These calculated values have been blurred a little, so none is exact.

For reference, the approximate r2SCAN+rVV10 with HSE06 band edges conduction band step from HfS$_2$ to Mo$_{0.5}$W$_{0.5}$S$_2$ for monolayer Mo$_x$W$_{1-x}$S$_2$ (x = 0.5) stacked on monolayer HfS$_2$ is 0.53 eV.
For reference, the approximate r2SCAN+rVV10 work of separation per unit area for Cmcm Pd3S(001) on Fm-3m PbTe(110) (remark: this method failed a lab check: work of separation) is about 1.9 J/m2.
Within the approximate HSE06+SOC approximation, the valence band step from In$_{0.75}$Al$_{0.1875}$Ga$_{0.0625}$P to InP for InP/In0.75Al0.1875Ga0.0625P on InP(001) takes the value 0.2 eV.
Modelling a $\mathrm{B_{C}}$-$\mathrm{Cl_{C}}$ pair in 4H-silicon carbide (P6$_3$mc) with approximate r2SCAN, one finds that the E$_b$ (($\mathrm{B_{C}}$–$\mathrm{Cl_{C}}$)$^{2+}$ formed from $\mathrm{B_{C}}^{-}$ + $\mathrm{Cl_{C}}^{3+}$, energy released on pairing) is about 1.8 eV.
Approximate HSE06+SOC predicts the electron SBH shift for Ga for Si in plane 1 (site 3, with 2 Ti and 3 Si as neighbours) at a contact of amorphous Ti0.50Si0.50 on Si, sample 15 to be 0.00 eV.
If you need the energy change on moving the impurity from bulk silicon to the interface for S incorporated on Ge or Si sites at the boundary between the Si$_{0.5}$Ge$_{0.5}$ layer and the underlying Si(111) (0.65·10¹⁴ at./cm²) (remark: the alloy is an ordered stand-in), approximate r2SCAN gives -0.03 eV.
For diffusion of interstitial Hf in zinc-blende gallium phosphide (neutral, unpaired electrons: 2), the three-dimensional migration energy at the approximate HSE06 level of theory is about 1.51 eV.
Method: approximate r2SCAN; property: segregation energy per defect; structure: a Σ5(210) grain boundary in Rh with P in hole 1; value: -2.36 eV.
The entry for interstitial H in zinc-blende GaAs (F-43m) records the approximate r2SCAN transition level ε(-/+) measured from the VBM as about 0.78 eV.
In approximate PBE0, the E$_b$ (($\mathrm{C_{Al}}$–$\mathrm{Ca_{Al}}$)$^{0}$ formed from $\mathrm{C_{Al}}^{+}$ + $\mathrm{Ca_{Al}}^{-}$, energy released on pairing) associated with a $\mathrm{C_{Al}}$-$\mathrm{Ca_{Al}}$ pair in α-alumina is 0.91 eV.
For Sn in place of Al or In at the interface of In0.5Al0.5As on InP(001) (1.43×10¹⁴ per cm²), the impurity energy difference (In$_{0.5}$Al$_{0.5}$As bulk minus InP bulk) expected from approximate HSE06 is -0.09 eV.
For interstitial H at the Si$_{0.5}$Ge$_{0.5}$/Si(111) interface (0.65·10¹⁴ at./cm²) (remark: the alloy is an ordered stand-in), we find the approximate r2SCAN ΔE$_{seg}$ (Si$_{0.5}$Ge$_{0.5}$ bulk → interface) to be about 0.0 eV.
Within approximate HSE06, the E$_b$ (neutral defects, energy released on pairing) for a $\mathrm{Fe_{Ga}}$-$\mathrm{Si_{Ga}}$ pair in monoclinic gallium oxide comes to 0.7 eV.
When the Ir impurity in HCP Co at T = 750 K is treated with approximate r2SCAN, the ΔG$_{seg}$ at grain boundaries is about -0.10 eV.
